Compound	Symmetry	Case	Method	Remark	Result
InY3O6	R-3, rhombohedral	(10-14) slab, from the bulk band edges	ML-HSE06 hybrid DFT	-	ionization potential 6.33 eV
Ca0.5Pb0.5Zr0.5Ge0.5O3/CaSnO3 on BiAl0.75Ga0.25O3(001)	-	-	an ML model of a dielectric-dependent hybrid + spin-orbit coupling	this method failed a lab check	ΔEc (CaSnO3 relative to Ca0.5Pb0.5Zr0.5Ge0.5O3) -0.95 eV